Estimates from a network trained on simulations for known or invented materials:

Formula & Space group & Case & Theory & Remark & Result \\
\hline
LuPSe & Pnma, no. 62 & - & ML-r²SCAN & - & energy of formation -1.5 eV per atom \\
CaLaSb4 & Cmmm & - & ML-r²SCAN & - & shear modulus 23 GPa \\
ScB12 on InGaAs2(001) & - & - & ML-r²SCAN & - & interface energy 1.5 J/m² \\
BeSe (10-10) surface & P6_3mc, no. 186 & - & ML-r²SCAN+rVV10 & - & ionization potential 6.2 eV \\
Ba6Ga2Al10O25 & C2, no. 5 & - & ML-HSE06 & - & predicted band gap 5.1 eV \\
Mo2SnO8 & P-3m1, no. 164 & interstitial oxygen (O_i) & ML-HSE06 & further charges may be stable & transition level above valence band (+1/0) 1.8 eV \\
AuAg7LuAc7 (10-1) surface & P2/m, no. 10 & - & ML-r²SCAN+rVV10 & - & work function 3.0 eV \\
a-(Y2O3)0.389(SiO2)0.611 & - & - & ML-r²SCAN & a learned potential made the glass & predicted gap with tail states 4.6 eV \\
MgRb2Br4 & Pnma, no. 62 & - & ML-r²SCAN & - & electronic permittivity by r2SCAN 2.6 \\
MoBiMgLiO6 & Pna2_1, no. 33 & - & ML-HSEsol & - & energy of formation -2.1 eV per atom \\
a-(SnO2)0.614(SiO2)0.328(Al2O3)0.058 & - & - & ML-r²SCAN+rVV10 & a learned potential made the glass & density 4.8 g/cm³ \\
TiBa2S4 & Pnma, no. 62 & holmium replacing barium (Ho_Ba) & ML-r²SCAN+rVV10 with HSE06 band edges & further charges may be stable; 4f levels left out & transition level above valence band (+1/0) 2.5 eV \\
BaGeAs2O8 & C2/m, no. 12 & - & ML-r²SCAN & - & hole mass 2.4 m_e \\
Ba4La3Ge13 & Pm-3n, no. 223 & - & ML-r²SCAN & - & bulk modulus 53 GPa \\
Sc6BrO12 & R-3 & - & ML-r²SCAN & without LO-TO splitting & top optical phonon 715 cm⁻¹ \\
Ni3Pd5 & I-4m2, no. 119 & - & ML-r²SCAN & - & plasma frequency 5.2 eV \\
LaCo2Mg9 & P6/mmm & - & ML-GGA-PBEsol & - & predicted band gap 0.0 eV \\
amorphous Ti68Ta14Ge10Nb8 oxide & - & - & ML-r²SCAN+rVV10 & a learned potential made the glass & formation energy -3.1 eV/atom \\
Ac9SiPo6Ge2I3 & I4_122, no. 98 & - & ML-HSE06 & - & predicted band gap 0.6 eV \\
HfBi24Sb7Te48 & Cm, no. 8 & - & ML-r²SCAN+rVV10 & - & shear modulus 12 GPa \\
SnY2Zn3 & P6/mmm & - & ML-r²SCAN & - & resistivity at 300 K 37 μΩ cm \\
amorphous Ga29Si27In24Sn20 oxide & - & - & ML-r²SCAN+rVV10 & a learned potential made the glass & Young's modulus 98 GPa \\
V3KSi2O9 (11-22) surface & P6_3/mmc, no. 194 & from the bulk band edges & ML-r²SCAN+U & - & ionization potential 4.9 eV \\
SrGa4 (103)/Ru (0001) & - & - & ML-r²SCAN+rVV10 & this method failed a lab check & work of separation 3.2 J/m² \\